Properties predicted by machine learning for known or invented materials (not first-principles results).

1. La4NiSn2 (space group P21/m): ML-r2SCAN (remark: probably metallic, and in good metals electrons carry most of the heat) minimum lattice thermal conductivity 0.387 W/(m K)
2. Na3NiCr3S8 (space group P-6m2): ML-r2SCAN+rVV10 and r2SCAN largest longitudinal d 2.4 pC/N
3. trigonal Br16K4Mg2SrY2 (space group P-31c, #163): ML-r2SCAN+rVV10 volume 34.2 Å³/atom
4. monoclinic Ga3OsW12 (space group C2/m, #12): ML-r2SCAN density 17.6 g/cm³
5. hexagonal Be2Ir3Pr (space group P6/mmm, #191): ML-r2SCAN resistivity times mean free path 11.4 ×10⁻¹⁶ Ω m²
6. tetragonal SbTe3Y4 (space group I4/mmm, #139): ML-r2SCAN+rVV10 permittivity at 633 nm (ε2) 2.7
7. R3m InSe(0001) covered by P63/mmc ZrNi3(10-10): ML-r2SCAN+rVV10 with HSE06 band edges (remark: this method failed a lab check) hole barrier 0.66 eV
8. triclinic B16H17NO3S (space group P-1, #2): ML-r2SCAN with spin–orbit coupling conduction spin splitting coefficient α 0.0000 eV Å